{"formula": "Pt3Ag on amorphous ZrO2", "xc": "ML-r²SCAN", "remark": "a learned potential made the glass", "rigid work of separation [J m-2]": 1.2}